These notes report only estimates from a machine-learned model of what the named methods would give, not calculations or measurements. Some random noise has been added.

For Ta at an interstitial site at the interface of HfOs (relaxed from COD 1523505) on Si(110) (remark: an idealized interface), we find the estimated r2SCAN solute segregation energy (energy with the dopant at its preferred interface site less that with it in the semiconductor) to be -2.61 eV.
Property: binding energy; system: a pair of adjacent defects in hafnon, HfSiO4 comprising one Cd atom in place of a host Hf atom and interstitial O (remark: all defects neutral); estimated HSE06 value: 0.96 eV.
We report the estimated HSE06 neutral binding energy (referenced to the two isolated neutral defects, positive if pairing is favoured) for the 1NN complex of one Fe atom in place of a host Be atom with substitutional Ti on the Be site in BeO (P63mc) as about 1.4 eV.
For the neutral binding energy (referenced to the two isolated neutral defects, positive if pairing is favoured) for P at a site normally held by Ti immediately neighbouring the Ti vacancy in anatase TiO2, the estimated HSE06 value is 3.3 eV.
Entry for W(110) bonded to La2SiO5(-101) (X1 oxyorthosilicate structure) with O at a dose of 3.5e14 cm^-2 in between (remark: not checked against measurements): estimated r2SCAN relaxed work of separation (impurity left on the energetically preferred surface) = about 0.8 J/m2.
In the case of a dopant-vacancy complex of composition InS3V in germanium (remark: all defects neutral), the total cluster binding energy from estimated HSE06 is 6.36 eV.
The entry for the 1NN complex of Hf at an interstitial site with substitutional Ge on the Cd site in zinc-blende CdTe records the estimated HSE06 association energy (energy released on pairing, with all species neutral) as 1.4 eV.
